# Learned estimates of DFT results (not calculations)

When monolayer GaTe on Tl(0001) is calculated with ML-r2SCAN+rVV10 with HSE06 band edges (remark: this method failed a lab check), the n-SBH is 0.34 eV.